Estimates for ideal, clean interfaces

Within ML-predicted r²SCAN+rVV10, Li(110) on GaPO4(01−12) (berlinite structure) (remark: this method failed a lab check: a work of adhesion's change between two substrates) is found to have a work of separation (WoS) of 2.36 J/m2. orthorhombic germanium selenide (100)/orthorhombic calcium titanate (010) was studied in ML-predicted r²SCAN+rVV10, where its work of interfacial separation equals 0.54 J/m2. tetragonal CuAu(001)/tetragonal zinc tin arsenide (100) was studied in ML-predicted r²SCAN+rVV10 (remark: this method failed a lab check: work of separation), where its work of interfacial separation equals 2.08 J/m2. Within ML-predicted r²SCAN+rVV10, CsCl-type PrCd(110)/hexagonal boron nitride (0001) (remark: this method failed a lab check: work of separation) is found to have a work of interfacial separation of 0.31 J/m2. K(110) on V-ended SrVO3(001) (cubic perovskite structure) was studied in ML-predicted r²SCAN+rVV10 (remark: this method has passed no lab check, and failed one on pairs that react), where its work of separation (WoS) equals 1.16 J/m2. Within ML-predicted r²SCAN+rVV10, rhombohedral HgIn(10-14)/cubic lanthanum phosphide (100) (remark: this method failed a lab check: work of separation) is found to have a work of interfacial separation of 1 J/m2. Within ML-predicted r²SCAN+rVV10, orthorhombic V3B4(110)/NaCl-type ThGe(100) is found to have a work of interfacial separation of 3.03 J/m2. tetragonal Zr5Te4(110)/rock-salt gadolinium antimonide (100) was studied in ML-predicted r²SCAN+rVV10, where its work of interfacial separation equals 1.14 J/m2. tetragonal niobium phosphide (001)/orthorhombic copper monotelluride (001) was studied in ML-predicted r²SCAN+rVV10, where its work of interfacial separation equals 2.21 J/m2. orthorhombic nickel monosilicide (001)/monoclinic tantalum trisulfide (10-2) was studied in ML-predicted r²SCAN+rVV10, where its work of interfacial separation equals 1.18 J/m2. cubic dysprosium dihydride (111)/delafossite PtCoO2(0001) was studied in ML-predicted r²SCAN+rVV10, where its work of interfacial separation equals 4.95 J/m2. orthorhombic ruthenium diboride (001)/AlB2-type yttrium disilicide (10-11) was studied in ML-predicted r²SCAN+rVV10, where its work of interfacial separation equals 3.19 J/m2. monoclinic Ba2ZnO3(010)/tetragonal silver gallium selenide (101) was studied in ML-predicted r²SCAN+rVV10, where its work of interfacial separation equals 0.66 J/m2. Within ML-predicted r²SCAN+rVV10, P-6m2 WC(11-20) on Pm-3m YB6(111) is found to have a work of interfacial separation of 3.54 J/m2. δ-NbN(100)/cubic HfRu(100) was studied in ML-predicted r²SCAN+rVV10, where its work of interfacial separation equals 5.07 J/m2. P6/mmm HfB2(11-20) on Ama2 Sr2SnS4(100) was studied in ML-predicted r²SCAN+rVV10 (remark: this method failed a lab check: work of separation), where its work of interfacial separation equals 1.26 J/m2.